Compound, Method, Remark, Effective work function of the metal on the dielectric [eV]
hafnium oxide covered by Ni3Au, ML-r²SCAN, a learned potential made the glass; this method failed a lab check, 4.43
Ti3Zr on amorphous HfSiO4, ML-r²SCAN, a learned potential made the glass; this method failed a lab check, 3.94
zirconia covered by MnZr, ML-r²SCAN, a learned potential made the glass; this method failed a lab check, 3.70
alumina covered by TeCo, ML-r²SCAN, a learned potential made the glass; this method failed a lab check, 4.52
"alumina covered by largely disordered Sc3Pt, with 4.5 O/nm² at the interface", ML-r²SCAN, a learned potential made the glass; this method failed a lab check, 3.32
silica covered by crystalline platinum, ML-r²SCAN, a learned potential made the glass; this method failed a lab check, 5.38
RuW on amorphous Al2O3 with 4.5 O/nm² between them, ML-r²SCAN, a learned potential made the glass; this method failed a lab check, 4.80
hafnium oxide covered by crystalline Ti3Mo, ML-r²SCAN, a learned potential made the glass; this method failed a lab check, 3.64